Crystal	Functional	n-SBH [eV]
RuAl(110) on BeAl2O4(101) (olivine structure)	ML-r²SCAN+rVV10 with HSE06 band edges	4.51
Bi(0001) deposited on MgAl2O4(001) (spinel type)	ML-r²SCAN+rVV10 with HSE06 band edges	3.47
Au(111) deposited on Ta3N5(011) (pseudobrookite type)	ML-r²SCAN+rVV10 with HSE06 band edges	0.28
Au(111) deposited on LaAlO3(10−14) (rhombohedral perovskite type)	ML-r²SCAN+rVV10 with HSE06 band edges	2.15
Sn(100) deposited on LaPO4(010) (monazite type)	ML-r²SCAN+rVV10 with HSE06 band edges	3.54
Ti(0001) deposited on NaTaO3(001) (orthorhombic perovskite type)	ML-r²SCAN+rVV10 with HSE06 band edges	0.01
W(110) deposited on ScPO4(100) (zircon type)	ML-r²SCAN+rVV10 with HSE06 band edges	2.06
Cu3Au(111) deposited on LiGaO2(100) (β-NaFeO2 type)	ML-r²SCAN+rVV10 with HSE06 band edges	2.05
TiN(001) on BaWO4(101) (scheelite structure)	ML-r²SCAN+rVV10 with HSE06 band edges	1.13
Ni(111) deposited on Zr-terminated CaZrO3(010) (orthorhombic perovskite type)	ML-r²SCAN+rVV10 with HSE06 band edges	2.45
NiAl(110) deposited on Y2Si2O7(110) (thortveitite type)	ML-r²SCAN+rVV10 with HSE06 band edges	2.29
Pt(001) deposited on BaF2(111) (fluorite type)	ML-r²SCAN+rVV10 with HSE06 band edges	4.52
W(110) on MgCO3(10−14) (calcite structure)	ML-r²SCAN+rVV10 with HSE06 band edges	2.47
Sr(111) deposited on LaAlO3(10−10) (rhombohedral perovskite type)	ML-r²SCAN+rVV10 with HSE06 band edges	0.77
TiAl(101) deposited on PbWO4(001) (scheelite type)	ML-r²SCAN+rVV10 with HSE06 band edges	1.09
Ru(0001) deposited on YAlO3(001) (orthorhombic perovskite type)	ML-r²SCAN+rVV10 with HSE06 band edges	3.54
TiAl(101) deposited on SiO2(001) (α-cristobalite structure)	ML-r²SCAN+rVV10 with HSE06 band edges	2.76
Cu3Au(111) deposited on YF3(001) (β-YF3 type)	ML-r²SCAN+rVV10 with HSE06 band edges	4.62
Ga(010) deposited on Li2O(110) (antifluorite type)	ML-r²SCAN+rVV10 with HSE06 band edges	3.26
Au(111) on Ca-ended CaSnO3(010) (orthorhombic perovskite structure)	ML-r²SCAN+rVV10 with HSE06 band edges	1.62
Co(0001) deposited on BaO-terminated BaTiO3(001) (cubic perovskite type)	ML-r²SCAN+rVV10 with HSE06 band edges	1.38
Ru(0001) deposited on ZnAl2O4(001) (spinel type)	ML-r²SCAN+rVV10 with HSE06 band edges	2.68
CuAu(101) on LiAlO2(100) (γ-LiAlO2 structure)	ML-r²SCAN+rVV10 with HSE06 band edges	2.82
Mo(110) on LaPO4(001) (monazite structure)	ML-r²SCAN+rVV10 with HSE06 band edges	2.83